KClF4 (I4/mcm); ML-r²SCAN; static dielectric constant: 5.36
Nb8TlV3CoO19 (Pc); ML-r2SCAN+U and HSE06; static dielectric constant: 23.4
Na₂S₂ (P6₃/mmc, hexagonal); ML-r²SCAN; static dielectric constant: 6.7
TlLaW₂O₈ (I4̄, tetragonal); ML-r2SCANh; static dielectric constant: 15.0
TaVO5 (P21/c); ML-r2SCAN+U; static dielectric constant: 34.2
C₁₁H₁₂O₆ (P1̄, triclinic); ML-r²SCAN; static dielectric constant: 4.12
SnS (Cmcm, orthorhombic); ML-r2SCAN and r2SCAN+rVV10; static dielectric constant: 60.2
TiAgBi₅Se₄S₆ (P1̄, triclinic); ML-r2SCAN and r2SCAN+rVV10; static dielectric constant: 100